Estimates from a network trained on simulations for possibly hypothetical materials (not simulated directly)

Within ML-r2SCAN+rVV10, the (101) surface of BeCd₂Te₃ [Cc] (from the bulk band edges) is found to have an electron affinity (EA) of 3.62 eV. Within ML-hybrid DFT (HSE06), the (100) surface of KSi₃PF₂ [Cmc2₁] (from the bulk band edges) is found to have an electron affinity (EA) of 1.83 eV.